Machine-learning estimates, not calculations

According to surrogate r2SCAN+rVV10, hexagonal Tc (0001) on an orthorhombic TiSi (210) substrate has a work of separation of 4.24 J/m².

At the surrogate r2SCAN+rVV10 level, orthorhombic CaTi2O4 (021) on a MoSi2-type TaNi2 (001) substrate shows a work of separation of 3.17 J/m².

At the surrogate r2SCAN+rVV10 level, monoclinic SrGeO3 (10-1) on an orthorhombic CaSO4 (010) substrate shows a work of separation of 0.77 J/m².

According to surrogate r2SCAN+rVV10, Ca (001) bonded to LiGaO2 (010) (remark: this method failed a lab check: a work of adhesion's change between two substrates) has a work of separation of 2.1 J/m².

According to surrogate r2SCAN+rVV10, bcc Mo (100) on a spinel Ag2MoO4 (110) substrate (remark: this method failed a lab check: work of separation) has a work of separation of 3.05 J/m².

According to surrogate r2SCAN+rVV10, cubic YSe (100) on an orthorhombic Ru4Si3 (001) substrate has a work of separation of 2.44 J/m².

At the surrogate r2SCAN+rVV10 level, perovskite NdRhO3 (011) on a zircon-type HfSiO4 (110) substrate shows a work of separation of 1.77 J/m².

According to surrogate r2SCAN+rVV10, TiN (001) bonded to MoO2 (−101) (remark: this method has passed no lab check, and failed one on pairs that react) has a work of separation of 2.02 J/m².

At the surrogate r2SCAN+rVV10 level, Pt (001) bonded to SnO2 (110) (remark: this method failed a lab check: a work of adhesion's change between two substrates) shows a work of separation of 1.73 J/m².

At the surrogate r2SCAN+rVV10 level, orthorhombic BaPd (010) on a C15 MgCu2 (100) substrate shows a work of separation of 1.45 J/m².

According to surrogate r2SCAN+rVV10, hexagonal TiSe (10-10) on a cubic Yb (100) substrate has a work of separation of 1.45 J/m².

At the surrogate r2SCAN+rVV10 level, A15 Cr3Si (111) on an orthorhombic Cu3Sn (021) substrate shows a work of separation of 3.44 J/m².

At the surrogate r2SCAN+rVV10 level, face-centered cubic Ag (100) on a tetragonal Bi2O2Se (101) substrate (remark: this method failed a lab check: work of separation) shows a work of separation of 0.82 J/m².

At the surrogate r2SCAN+rVV10 level, P6222 NbSi2(10-10) on Fm-3m CaS(100) (remark: this method failed a lab check: work of separation) shows a work of separation of 1.22 J/m².

According to surrogate r2SCAN+rVV10, cubic MgAu (100) on a fluorite-type PtIn2 (111) substrate has a work of separation of 1.7 J/m².

According to surrogate r2SCAN+rVV10, P63/mmc Tl(0001) on P63/mmc BN(0001) (remark: this method failed a lab check: work of separation) has a work of separation of 0.42 J/m².

At the surrogate r2SCAN+rVV10 level, hexagonal Pt2B (10-10) on a fcc Pd (110) substrate shows a work of separation of 3.58 J/m².

At the surrogate r2SCAN+rVV10 level, tetragonal Nb3B2 (110) on a cubic Sc3InN (110) substrate shows a work of separation of 3.07 J/m².

According to surrogate r2SCAN+rVV10, tetragonal PaAs2 (001) on a cubic ScPd3 (111) substrate has a work of separation of 2.45 J/m².

According to surrogate r2SCAN+rVV10, marcasite-type NiSb2 (010) on a fcc Pt (111) substrate has a work of separation of 2.43 J/m².

According to surrogate r2SCAN+rVV10, Fm-3m Rh2P(110) on Fd-3m YIr2(110) has a work of separation of 3.78 J/m².

According to surrogate r2SCAN+rVV10, cubic YMg (100) on a cubic CdSe (110) substrate (remark: this method failed a lab check: work of separation) has a work of separation of 2.49 J/m².

At the surrogate r2SCAN+rVV10 level, tetragonal NbPd3 (101) on a face-centered cubic Ag (111) substrate shows a work of separation of 2.77 J/m².

At the surrogate r2SCAN+rVV10 level, trigonal CaMg2As2 (0001) on a cubic PbSe (110) substrate shows a work of separation of 0.64 J/m².